K$_2$Ti$_2$NbCuS$_8$ (space group #128), (101)-oriented surface / ML-r2SCAN+rVV10 / IP: 4.9 eV